{"compound": "BaPd2Bi", "space_group": "Pnma", "method": "ML-r2SCAN", "shear modulus [GPa]": 19.0}
{"compound": "P42/nmc Zn3P2(001) on Cmce Bi2TeO6(010)", "method": "ML-r²SCAN+rVV10 with HSE06 band edges", "valence band step from Bi2TeO6 to Zn3P2 [eV]": 2.37}
{"compound": "amorphous Sb37Ge5S58", "method": "ML-r²SCAN with HSE06's shift", "remark": "a learned potential made the glass; this method failed a lab check", "estimated Eg (Tauc) [eV]": 1.71}
{"compound": "HfN on Si(110), with segregated Ge", "method": "ML-r2SCAN", "interface energy per unit area [J/m^2]": 1.32}
{"compound": "RuGa on AlN(0001)", "method": "ML-r2SCAN", "interface energy per unit area [J/m^2]": 2.21}
{"compound": "Mo5P3", "space_group": "P63/mcm", "method": "ML-r2SCAN", "electrical resistivity at 300 K [μΩ·cm]": 127}
{"compound": "Ca2MgIr2", "space_group": "C2/c", "method": "ML-r2SCAN", "Drude plasma frequency [eV]": 2.65}
{"compound": "K (110)/N-terminated TaN (11−21) (ε-TaN type) stack", "method": "ML-r²SCAN+rVV10", "remark": "this method failed a lab check", "ideal work of separation [J/m^2]": 1.11}
{"compound": "amorphous SiO2/HfO2 with a mixed-oxide dipole layer (50% La, 50% Tc)", "method": "ML-r2SCAN", "remark": "a learned potential made the glass; this method failed a lab check; the HfO2 is largely crystalline", "Vt shift [V]": -0.470}
{"compound": "Ba3Ag3Zn", "space_group": "C2/m", "method": "ML-r2SCAN", "bulk modulus K [GPa]": 25.2}
{"compound": "Cs2Rb5Sn4I15", "space_group": "Pmm2", "method": "ML-r2SCAN", "average electron effective mass [m0]": 0.250}
{"compound": "Sc4Pd3Pt", "space_group": "Pm", "method": "ML-r2SCAN", "formation energy per atom [eV per atom]": -1.00}